Estimated by a model fitted to DFT

Compound & Symmetry & Case & Theory & Result \\
\hline
4H-SiC & P63mc & Ge on Si's site next to interstitial Li & surrogate HSE & binding energy (positive if they attract) (Ge_Si(0) + Li_i(+1) → Ge_Si–Li_i(+1)) 0.12 eV \\
monoclinic HfO2 & #14 & vacancy-N pair (V_O–N_O) & ML-estimated HSE & binding energy (positive if they attract) (N_O(-1) + v_O(-1) → N_O–v_O(-2)) -0.17 eV \\
quartz-type GeO2 & - & Fe-Cl pair (Fe_i–Cl_O) & ML-estimated HSE & binding energy (positive if they attract) (Cl_O(0) + Fe_i(0) → Cl_O–Fe_i(0)) 0.24 eV \\
Si & Fd-3m & Ba migration by the vacancy mechanism, diamond-cubic, on Si's site, paired with a vacancy of Si, charge +2 & ML-predicted r²SCAN & migration barrier 2.28 eV \\